These calculated values have been blurred a little, so none is exact.

In approximate r²SCAN, the segregation energy relative to bulk silicon associated with substitutional Mg on Ge or Si sites at the Ge/Si(001) interface (0.84×10¹⁴ atoms/cm²) is about -1.12 eV.
Our approximate r²SCAN estimate of the segregation energy relative to bulk germanium for Si in place of Ge at the interface of GaAs on Ge(110) (1.46×10¹⁴ per cm²) is about 0.0 eV.
Density functional theory with approximate r²SCAN puts the segregation energy from bulk GaAs for interfacial Fe occupying Al or Ga lattice sites in the AlAs/GaAs(001) heterostructure (1.56×10¹⁴ atoms/cm²) at about 0.0 eV.
Approximate r²SCAN puts the segregation energy from bulk In0.5Ga0.5As for interfacial Te occupying As or P lattice sites in the In0.5Ga0.5As/InP(001) heterostructure (1.43×10¹⁴ atoms/cm²) at about 0.04 eV.
Property: segregation energy from bulk GaAs; system: interfacial B occupying Al or Ga lattice sites in the Al0.25Ga0.75As/GaAs(001) heterostructure (1.56×10¹⁴ atoms/cm²); approximate r²SCAN value: about 0.02 eV.
The approximate r²SCAN segregation energy from bulk Si0.5Ge0.5 for substitutional Ga on Ge or Si sites at the Si0.5Ge0.5/Si(001) interface (0.84×10¹⁴ atoms/cm²) (remark: the alloy is an ordered stand-in) is 0.13 eV.
For substitutional Ga on Ge or Si sites at the Ge/Si(001) interface (1.69×10¹⁴ atoms/cm²), we find the approximate HSE06 segregation energy relative to bulk silicon to be about -0.59 eV.
With the approximate r²SCAN functional, the segregation energy relative to bulk germanium for interstitial F at the Ge/Si(110) interface (0.8×10¹⁴ atoms/cm²) works out to about 0.1 eV.
The approximate HSE06 result for the segregation energy from bulk Al0.25Ga0.75As of interfacial Mn occupying Al or Ga lattice sites in the Al0.25Ga0.75As/GaAs(001) heterostructure (1.56×10¹⁴ atoms/cm²) is -0.09 eV.
Property: segregation energy from bulk GaAs; system: substitutional P on the As site at the Al0.25Ga0.75As/GaAs(001) interface (0.78×10¹⁴ atoms/cm²); approximate r²SCAN value: -0.04 eV.
Note that the approximate r²SCAN segregation energy from bulk InP for the In0.5Al0.5As/InP(001) heterojunction with an interfacial Cu interstitial (0.72×10¹⁴ atoms/cm²) is 0.0 eV.
Q: What is the approximate r²SCAN segregation energy from bulk AlAs for Be in place of Al or Ga at the interface of AlAs on GaAs(001) (1.56×10¹⁴ per cm²)? A: about -0.37 eV.
System: Ge on (001)-oriented Si0.25Ge0.75 with Mg occupying Ge or Si lattice sites at the interface (0.79×10¹⁴ atoms/cm²) (remark: the alloy is an ordered stand-in); functional: approximate r²SCAN; segregation energy from bulk Si0.25Ge0.75: about -0.3 eV.
For the segregation energy from bulk Si0.5Ge0.5 for Pb in place of Ge or Si at the interface of Si0.5Ge0.5 on Si(111) (0.65×10¹⁴ per cm²) (remark: the alloy is an ordered stand-in), the approximate r²SCAN value is about -0.04 eV.
Approximate r²SCAN | N substituting for Ge or Si at the Si/Si0.75Ge0.25(001) interface (0.83×10¹⁴ atoms/cm²) (remark: another sort of site lies lower; the alloy is an ordered stand-in; a nearly equal site gives another shift) | segregation energy from bulk Si0.75Ge0.25 | 0.11 eV
In this work, the segregation energy relative to bulk silicon for substitutional N on Ge or Si sites at the Si0.5Ge0.5/Si(001) interface (1.69×10¹⁴ atoms/cm²) (remark: another sort of site lies lower; the alloy is an ordered stand-in) at the approximate r²SCAN level is -0.13 eV.
